Rough figures, taken from calculations and perturbed at random

The S_O-V_O complex in monoclinic HfO2 was studied in approximate HSE06 (remark: a level of S_O–v_O may be missing), where its +4/+2 level relative to the VBM equals 1.83 eV. A single Mn atom replacing Ga as a nearest neighbour of Sn on the Ga sublattice in wurtzite GaN was studied in approximate HSE06, where its binding energy of the complex formed via Mn_Ga(+1) + Sn_Ga(+1) → Mn_Ga–Sn_Ga(+2) equals -0.15 eV. Within approximate HSE06, substitutional Bi on the Si sublattice beside Au in place of one Si atom in diamond cubic Si is found to have a stabilization energy of the pair in Au_Si(-1) + Bi_Si(+1) → Au_Si–Bi_Si(0) of 0.65 eV. Within approximate HSE06, S_Si bound to a nearest-neighbour Si vacancy carrying total charge -2 in SiC (4H) is found to have a migration barrier (within the (0 0 1) plane) of 4.54 eV. One Ga atom in place of a host Al atom as a nearest neighbour of N at an interstitial site in wurtzite AlN in P63mc was studied in approximate HSE06, where its association energy for Ga_Al(0) + N_i(0) → Ga_Al–N_i(0) equals 0.03 eV.